Approximate values from a learned model for known or invented materials (not first-principles results)

## Au2MnRhSe6 (R-3)
ML-r²SCAN results
magnon bandwidth: 60 meV